# Neural-network predictions for real and hypothetical materials (not simulated directly)

ML-HSE run on melt-quenched amorphous MgO–SiO2–Y2O3 (48.6 mol% MgO, 35.8 mol% SiO2, 15.6 mol% Y2O3) (remark: a learned potential made the glass) finished: estimated bandgap with tail states = 5.34 eV
ML-HSE run on melt-quenched amorphous Ti26Ga15Sb14Te31S14 (at.%) (remark: a learned potential made the glass) finished: estimated band gap Eg excluding band-tail states = 1.81 eV
ML-r²SCAN run on amorphous Mg53Si47 oxynitride with 39% N (remark: a learned potential made the glass) finished: estimated bandgap with tail states = 3.09 eV
ML-r²SCAN+D3 run on melt-quenched amorphous Ge24Sb23Te53 (at.%) (remark: a learned potential made the glass) finished: estimated band gap Eg excluding band-tail states = 0.95 eV
ML-HSE run on amorphous As93Ta7 oxide (remark: a learned potential made the glass) finished: estimated bandgap with tail states = 4.37 eV
ML-HSE run on melt-quenched amorphous Ga20Si14S66 (at.%) (remark: a learned potential made the glass) finished: estimated band gap Eg excluding band-tail states = 3.09 eV
ML-HSE run on amorphous La63Si23Al14 oxide (remark: a learned potential made the glass) finished: estimated bandgap with tail states = 5.34 eV
ML-HSE run on amorphous As oxynitride with 32% N (remark: a learned potential made the glass) finished: estimated bandgap with tail states = 3.19 eV
ML-HSE run on amorphous SiSrYOxNy (Si:Sr:Y = 58:28:14, O:N = 91:9) (remark: a learned potential made the glass) finished: estimated bandgap with tail states = 4.82 eV
ML-HSE run on melt-quenched amorphous Ta2O5–Al2O3–La2O3 (46 mol% Ta2O5, 34 mol% Al2O3, 20 mol% La2O3) (remark: a learned potential made the glass) finished: estimated bandgap with tail states = 5.07 eV
ML-HSE run on melt-quenched amorphous Ta2O5–Ga2O3–GeO2 (36.2 mol% Ta2O5, 36.2 mol% Ga2O3, 27.6 mol% GeO2) (remark: a learned potential made the glass) finished: estimated bandgap with tail states = 4.72 eV
ML-HSE run on amorphous Si53Mg39La8 oxynitride with 8% N (remark: a learned potential made the glass) finished: estimated bandgap with tail states = 4.83 eV
ML-r²SCAN+D3 run on melt-quenched amorphous Ge20As4Se76 (at.%) (remark: a learned potential made the glass) finished: estimated band gap Eg excluding band-tail states = 1.78 eV
ML-r²SCAN+D3 run on melt-quenched amorphous Ga15Ge15Si4Se47S19 (at.%) (remark: a learned potential made the glass) finished: estimated band gap Eg excluding band-tail states = 1.82 eV
ML-r²SCAN+D3 run on melt-quenched amorphous Sb16Te50Se7S27 (at.%) (remark: a learned potential made the glass) finished: estimated band gap Eg excluding band-tail states = 1.00 eV
ML-HSE run on amorphous Si53Al47 oxynitride with 38% N (remark: a learned potential made the glass) finished: estimated bandgap with tail states = 4.39 eV
ML-r²SCAN+D3 run on amorphous Sb13Se66S21 (remark: a learned potential made the glass) finished: estimated band gap Eg excluding band-tail states = 1.38 eV
ML-r²SCAN+D3 run on melt-quenched amorphous Ga9Ge25Te31Se35 (at.%) (remark: a learned potential made the glass) finished: estimated band gap Eg excluding band-tail states = 1.21 eV
ML-r²SCAN run on melt-quenched amorphous Al2O3–Sc2O3–SiO2 (70.9 mol% Al2O3, 23.3 mol% Sc2O3, 5.8 mol% SiO2) (remark: a learned potential made the glass) finished: estimated bandgap with tail states = 4.20 eV
ML-HSE run on melt-quenched amorphous SiO2–Al2O3–Y2O3 (83 mol% SiO2, 11.1 mol% Al2O3, 5.8 mol% Y2O3) (remark: a learned potential made the glass) finished: estimated bandgap with tail states = 5.92 eV
ML-HSE run on melt-quenched amorphous SiO2–Sc2O3–MgO–La2O3 (50.3 mol% SiO2, 16.2 mol% Sc2O3, 29.9 mol% MgO, 3.6 mol% La2O3) (remark: a learned potential made the glass) finished: estimated bandgap with tail states = 5.58 eV
ML-HSE run on amorphous SiMgOxNy (Si:Mg = 95:5, O:N = 78:22) (remark: a learned potential made the glass) finished: estimated bandgap with tail states = 4.83 eV
ML-HSE run on melt-quenched amorphous Ge22Si18Se52S8 (at.%) (remark: a learned potential made the glass) finished: estimated band gap Eg excluding band-tail states = 2.46 eV
ML-r²SCAN run on amorphous Al45Ti38As17 oxide (remark: a learned potential made the glass) finished: estimated bandgap with tail states = 3.02 eV